## In$_{0.1875}$Al$_{0.5625}$Ga$_{0.25}$N/In$_{0.1875}$Al$_{0.375}$Ga$_{0.4375}$N heterostructure, strained to Al$_{0.1875}$Ga$_{0.8125}$N (10$\bar{1}$0)
ML-HSE06 with spin–orbit coupling results
remark: this method failed a lab check
valence-band edge of In$_{0.1875}$Al$_{0.5625}$Ga$_{0.25}$N above that of In$_{0.1875}$Al$_{0.375}$Ga$_{0.4375}$N: -0.14 eV